Machine-learning estimates for materials that may not exist (not simulated directly).

ML-DFT-HSE06 run on Ag₂Ca₂MgSn₂Se₆ (#166) finished: predicted energy band gap = 0.99 eV
ML-DFT-HSE06 run on Gd₃Co₂Te₅I₃O₂₀ (#104) finished: predicted energy band gap = 2.91 eV